These calculated values have been blurred a little, so none is exact

Calculations on Si replacing a Hf atom beside a Lu atom occupying a Hf site in monoclinic HfO2 (P21/c) with approximate HSE06 (remark: the host may rearrange around Lu_Hf–Si_Hf(+1)) yield a E(+1/0) − E_VBM of 0.63 eV.

Calculations on Sn on Ga's site next to interstitial H in β-Ga2O3 with approximate HSE06 yield a ε(+2/0) − E_V of 3.58 eV.

Calculations on P on Si's site next to interstitial Si in diamond cubic Si with approximate HSE06 (remark: P_Si–Si_i(0) has rearranged away from the named sites; P_Si–Si_i(-1) has rearranged away from the named sites) yield a location of ε(0/-1) above the valence band edge of 0.45 eV.